Approximate values from a learned model for materials that may not exist

amorphous Cu–La–P (66 at.% Cu, 10 at.% La and 24 at.% P); ML-DFT-r2SCAN (remark: a learned potential made the glass; the modulus is about 15% above a fully relaxed glass's); Young modulus: 81 GPa
Ga2O12Se3(10-2) (space group P21/c), from the bulk band edges; ML-r²SCAN+U; ionization potential: 9.33 eV
InAlN (In content 37.5%)/aluminum nitride heterojunction, coherently strained to (0001)-oriented In0.375Al0.625N; ML-HSE06+SOC (remark: this method failed a lab check); band offset CBM(AlN) − CBM(In0.375Al0.625N): 1.49 eV
zirconium tritelluride/H-terminated diamond(001) Schottky contact; ML-r²SCAN with HSE06 band edges (remark: this method failed a lab check); φ_Bn: 4.73 eV
O46Sr2V6W9 (space group Pm); ML-DFT-r2SCAN (remark: without LO-TO splitting); ω_max(Γ): 1121 cm⁻¹
As6Bi3Co2P7Sr18 (space group P21/c); ML-r²SCAN+rVV10; E_f: -1.17 eV atom⁻¹
Ca2Ni3O12SrZn6 (space group Cc), interstitial oxygen; ML-DFT-HSE06 (remark: further charges may be stable); (+/0) CTL above the VBM: 0.40 eV
amorphous Sb–Se (65 at.% Sb and 35 at.% Se); ML-r²SCAN+rVV10 (remark: a learned potential made the glass); Young modulus: 26.4 GPa
OSr (space group Fm-3m), strontium diffusion via vacancies, ion charge: 2, path: the easiest; ML-r²SCAN on a learned potential's paths; E_m: 1.79 eV
rubidium chloride (100) with a tetragonal yttrium disilicide (001) overlayer; ML-r²SCAN+rVV10 with HSE06 band edges (remark: this method failed a lab check); φ_Bn: 2.88 eV
CsBa2Cr2O7 (space group I4mm); ML-DFT-r2SCAN; modulus of rigidity: 36.2 GPa
crystalline ReZr on an alumina substrate; ML-DFT-r2SCAN (remark: a learned potential made the glass; this method failed a lab check); effective work function: 3.65 eV
Pd3Sn4Sr2W (space group P-4m2); ML-DFT-r2SCAN; plasma energy: 3.23 eV
Ag5Ni4 (space group I4/mmm); ML-DFT-r2SCAN; plasma energy: 5.21 eV
arsenic trisulfide (010) deposited on molybdenum trioxide (100); ML-r²SCAN+rVV10 with HSE06 band edges; band offset VBM(As2S3) − VBM(MoO3): 2.50 eV
K3NaO8W2 (space group P-3m1); ML-r²SCAN+rVV10; modulus of rigidity: 18.2 GPa
amorphous Si85Ta15 oxynitride with 5% N; ML-DFT-r2SCAN (remark: a learned potential made the glass); formation energy per atom: -2.79 eV atom⁻¹
palladium(111) bonded to yttrium orthosilicate (−111); ML-r²SCAN+rVV10 (remark: this method failed a lab check); work of separation W_sep: 1.20 J/m^2
Cr5Hf6Si7 (space group Pnma), Hf_i migration, path: the easiest; ML-r²SCAN on a learned potential's paths; E_m: 1.29 eV
Ba5O10Sb2(100) (space group P4212); ML-DFT-r2SCAN; ionization potential: 3.72 eV
amorphous SiKOx (Si:K = 84:16); ML-r²SCAN with HSE06's shift (remark: a learned potential made the glass; this method failed a lab check); predicted optical gap E_opt from Tauc extrapolation: 6.91 eV
Td-WTe2/monolayer h-BN junction; ML-r²SCAN+rVV10; energy per unit area to separate the interface into unrelaxed slabs: 0.25 J/m^2
Cu3Zn5 (space group P4/mmm); ML-r²SCAN+rVV10; modulus of rigidity: 38.9 GPa
indium(001)/monolayer gallium telluride junction; ML-r²SCAN+rVV10 with HSE06 band edges (remark: this method failed a lab check); φ_Bn: 0.51 eV
CaZrNi (space group P21/m); ML-DFT-r2SCAN; E_f: -0.15 eV atom⁻¹
Ba2ZnAs2 (space group Cmc21); ML-HSEsol (remark: without LO-TO splitting); ω_max(Γ): 194 cm⁻¹
Fe3Ir4Si (space group R-3m); ML-DFT-r2SCAN; incompressibility: 264 GPa
In0.625Ga0.375As0.6875P0.3125/In0.0625Al0.3125Ga0.625As0.125Sb0.875 heterojunction, coherently strained to (001)-oriented InAs0.6875P0.3125; ML-HSE06+SOC (remark: this method failed a lab check); band offset VBM(In0.625Ga0.375As0.6875P0.3125) − VBM(In0.0625Al0.3125Ga0.625As0.125Sb0.875): -0.47 eV
amorphous Sc–Sn–As (49 at.% Sc, 11 at.% Sn and 40 at.% As); ML-r²SCAN+rVV10 (remark: a learned potential made the glass); formation energy per atom: -0.97 eV atom⁻¹
Cd2HgSe3 (space group Cc), substitutional terbium impurity at the cadmium site, at the allowed chemical potentials that minimize its formation energy; ML-r²SCAN+rVV10 with HSE06 band edges (remark: further charges may be stable); energy of defect formation with the Fermi level at the gap centre: 0.64 eV
TlSrAsO4 (space group P212121); ML-r²SCANh (remark: without LO-TO splitting); ω_max(Γ): 844 cm⁻¹
LuMgNi (space group I4/mcm); ML-DFT-r2SCAN; ρ(300 K): 23.8 μΩ-cm